Estimates for ideal, clean interfaces

Crystal, Functional, Remark, Work of interfacial separation [J m-2]
MgPd (111) on a LaTe (100) substrate, surrogate r2SCAN+rVV10, -, 1.73
Ba5Ta4O15 (0001) on a TbPO4 (110) substrate, surrogate r2SCAN+rVV10, -, 0.84
TaAs (001) on a trigonal GeO2 (10-11) substrate, surrogate r2SCAN+rVV10, this method failed a lab check: work of separation, 3.46
trigonal La2O3 (0001) on a Pb3O4 (110) substrate, surrogate r2SCAN+rVV10, -, 0.58